Estimated by a model fitted to DFT

Compound, System, Theory, Binding energy (positive if they attract) (Sn_Al(+1) + O_i(+1) → Sn_Al–O_i(+2)) [eV]
alpha-Al2O3, Sn on Al's site next to interstitial O, ML-estimated HSE06, -0.35